Estimates from a network trained on simulations for real and hypothetical materials

With ML-r²SCAN+rVV10, we obtain for Mn5TeCl9 (Cmmm) (at 300 K) an isotope-pure lattice thermal conductivity (LTC) of 1.72 W/m·K.
Calculations on MnPdTeO$_6$ (#163) (temperature: 300) with ML-r²SCAN+rVV10 yield a lattice contribution to the thermal conductivity at 300 K (directional average, single isotope per element, r2SCAN + BTE) of 13.7 W/m·K.
Calculations on Zn$_6$CuHgO$_8$ (#162) with ML-r²SCAN+rVV10 yield a lattice contribution to the thermal conductivity at 300 K (directional average, single isotope per element, r2SCAN + BTE) of 7.3 W/m·K.
Calculations on Sc$_7$In$_{24}$GaS$_{48}$ (#146) with ML-r2SCAN meta-GGA yield a lattice contribution to the thermal conductivity at 300 K (directional average, single isotope per element, r2SCAN + BTE) of 1.59 W/m·K.
With ML-r²SCAN+U, we obtain for Ni2Rh2O5 (Pnma) (at 300 K) an isotope-pure lattice thermal conductivity (LTC) of 19.1 W/m·K.
Calculations on Cs$_7$K$_7$RbSi$_{16}$Tc (#146) with ML-r2SCAN meta-GGA yield a lattice contribution to the thermal conductivity at 300 K (directional average, single isotope per element, r2SCAN + BTE) of 0.313 W/m·K.
Calculations on Ca$_2$La$_2$Al$_4$O$_{11}$ (#8) with ML-r2SCAN meta-GGA yield a lattice contribution to the thermal conductivity at 300 K (directional average, single isotope per element, r2SCAN + BTE) of 3.4 W/m·K.
With ML-r2SCAN meta-GGA, we obtain for Li$_2$TeO$_4$ (#60) (300 K) an isotope-pure lattice thermal conductivity (LTC) of 3.6 W/m·K.
Calculations on Y$_3$NbO$_7$ (#62) (300 K) with ML-r2SCAN meta-GGA yield an isotope-pure lattice thermal conductivity (LTC) of 2.37 W/m·K.
Calculations on Ba3P6O6N8 (Ima2) (at 300 K) with ML-r2SCAN meta-GGA yield an isotope-pure lattice thermal conductivity (LTC) of 4.0 W/m·K.
With ML-r2SCAN meta-GGA, we obtain for DySnS$_3$I (#12) (300 K) an isotope-pure lattice thermal conductivity (LTC) of 1.65 W/m·K.
With ML-r2SCAN meta-GGA, we obtain for Ca$_6$HfSi$_3$O$_{14}$ (#10) (temperature: 300) a lattice contribution to the thermal conductivity at 300 K (directional average, single isotope per element, r2SCAN + BTE) of 1.51 W/m·K.
Calculations on Ba4Ti3O10 (Cmce) with ML-r2SCAN meta-GGA yield a lattice contribution to the thermal conductivity at 300 K (directional average, single isotope per element, r2SCAN + BTE) of 1.92 W/m·K.
With ML-r2SCAN meta-GGA, we obtain for Zn2VO4 (P4122) (at 300 K) an isotope-pure lattice thermal conductivity (LTC) of 6.4 W/m·K.
Calculations on CsVN2 (Fd-3m) (temperature: 300) with ML-r2SCAN meta-GGA yield a lattice contribution to the thermal conductivity at 300 K (directional average, single isotope per element, r2SCAN + BTE) of 8.0 W/m·K.
Calculations on Cu4Si3O12 (I-42d) (temperature: 300) with ML-r2SCAN meta-GGA yield a lattice contribution to the thermal conductivity at 300 K (directional average, single isotope per element, r2SCAN + BTE) of 7.1 W/m·K.
Calculations on OsBiSe (#14) with ML-r²SCAN+rVV10 yield a lattice contribution to the thermal conductivity at 300 K (directional average, single isotope per element, r2SCAN + BTE) of 15.2 W/m·K.
With ML-r2SCAN meta-GGA, we obtain for Rb$_4$MgCdSn$_2$ (#12) (300 K) an isotope-pure lattice thermal conductivity (LTC) of 0.49 W/m·K.
Calculations on ordered Ge$_{1.5}$Si$_{0.5}$Te$_3$ (#44) (300 K) with ML-r²SCAN+rVV10 yield an isotope-pure lattice thermal conductivity (LTC) of 0.74 W/m·K.
With ML-r2SCAN meta-GGA, we obtain for triclinic MgTePb2O6 (P-1) (at 300 K) an isotope-pure lattice thermal conductivity (LTC) of 1.39 W/m·K.
With ML-r2SCAN meta-GGA, we obtain for CsTcO$_4$ (#88) a lattice contribution to the thermal conductivity at 300 K (directional average, single isotope per element, r2SCAN + BTE) of 0.67 W/m·K.
With ML-r2SCAN meta-GGA, we obtain for Mg$_3$Sn$_2$O$_7$ (#36) a lattice contribution to the thermal conductivity at 300 K (directional average, single isotope per element, r2SCAN + BTE) of 6.5 W/m·K.
Calculations on CaSn(PO$_4$)$_2$ (#72) (300 K) with ML-r2SCAN meta-GGA yield an isotope-pure lattice thermal conductivity (LTC) of 3.4 W/m·K.
Calculations on Li$_2$BON (#59) (300 K) with ML-r2SCAN meta-GGA yield an isotope-pure lattice thermal conductivity (LTC) of 12.1 W/m·K.